ML-DFT-r2SCAN gives the (110) face of Ni5Ge [I-4m2, tetragonal] a surface energy of 2.05 J/m².